Machine-learning estimates for real and hypothetical materials (not calculations)

When Ba2Cu(PO4)2 (C2/m, #12) is calculated with ML-r²SCAN, the r2SCAN high-frequency relative permittivity is 2.8.